Within ML-r2SCAN + spin-orbit coupling, ZrSrSi2O7 (P2_1/c) is found to have a valence spin splitting coefficient α of 0.000 eV Å.
Hf2NaFr3O6 (C2/m) was studied in ML-r2SCAN + spin-orbit coupling, where its valence spin splitting coefficient α equals 0.000 eV Å.
CuRbS (Cmcm) was studied in ML-r2SCAN + spin-orbit coupling, where its valence spin splitting coefficient α equals 0.000 eV Å.
Ca6N3H2Cl (P-3m1) was studied in ML-r2SCAN + spin-orbit coupling, where its valence spin splitting coefficient α equals 0.000 eV Å.
Within ML-r2SCAN + spin-orbit coupling, C17H14HfClBr2O5 (P2_1/m) is found to have a valence spin splitting coefficient α of 0.000 eV Å.
Na2Sb5O3Se2Te2N2F9 (P-1) was studied in ML-r2SCAN + spin-orbit coupling, where its valence spin splitting coefficient α equals 0.000 eV Å.
AlAgCs2F6 (Ibam) was studied in ML-r2SCAN + spin-orbit coupling, where its valence spin splitting coefficient α equals 0.000 eV Å.
ordered KMg0.5Zn0.5Sb (Ibam) was studied in ML-r2SCAN + spin-orbit coupling, where its valence spin splitting coefficient α equals 0.000 eV Å.